Estimated by a model fitted to DFT

We ran estimated r2SCAN+rVV10 on cubic Fe4N(100) on orthorhombic Bi2SiO5(110) (remark: this method failed a lab check: work of separation) and found that its work of separation is 2.3 J/m².
When hexagonal NbSe2(0001) on tetragonal BaZrN2(001) is calculated with estimated r2SCAN+rVV10 (remark: this method failed a lab check: work of separation), the work of separation is 0.9 J/m².
When Cmce CoGe2(110) on P-3m1 Ti2O(01-11) is calculated with estimated r2SCAN+rVV10, the work of separation is 3.4 J/m².
We ran estimated r2SCAN+rVV10 on antiperovskite Ti3InN(111) on tetragonal Hf2Ge(112) and found that its work of separation is 3.5 J/m².
We ran estimated r2SCAN+rVV10 on cubic ZrIr3(110) on cubic Fe(110) and found that its work of separation is 5.1 J/m².
When Ag(111) on diamond-type C(110) is calculated with estimated r2SCAN+rVV10 (remark: this method failed its lab check), the work of separation is 2 J/m².
We ran estimated r2SCAN+rVV10 on Fm-3m ScSb(100) on P6/mmm VB2(10-12) and found that its work of separation is 2.8 J/m².
When R3m Sb2TeSe2(0001) on F-43m ZnTe(111)A is calculated with estimated r2SCAN+rVV10, the work of separation is 0.3 J/m².
When fcc Rh(110) on antiperovskite K3AuO(110) is calculated with estimated r2SCAN+rVV10 (remark: this method failed a lab check: work of separation), the work of separation is 1.5 J/m².
We ran estimated r2SCAN+rVV10 on Pm-3n Mo3Ge(100) on P4/mbm Nb3Si2(100) and found that its work of separation is 4.6 J/m².
When rhombohedral LaAlO3(10-14) on orthorhombic Ca3GeO(121) is calculated with estimated r2SCAN+rVV10, the work of separation is 1.1 J/m².
We ran estimated r2SCAN+rVV10 on cubic Mo3Ge(100) on trigonal NiTe2(0001) and found that its work of separation is 2.5 J/m².
When hexagonal ScB2(10-11) on cubic ZrMo2(110) is calculated with estimated r2SCAN+rVV10, the work of separation is 4 J/m².
We ran estimated r2SCAN+rVV10 on fcc Au(110) on tetragonal TlInSe2(211) (remark: this method failed a lab check: work of separation) and found that its work of separation is 1 J/m².
We ran estimated r2SCAN+rVV10 on Pm-3m HoMg(110) on Pm-3m TiRe(111) and found that its work of separation is 3.4 J/m².
We ran estimated r2SCAN+rVV10 on Fe(110) on BaWO4(001) (remark: this method failed a lab check: a work of adhesion's change between two substrates) and found that its work of separation is 1.1 J/m².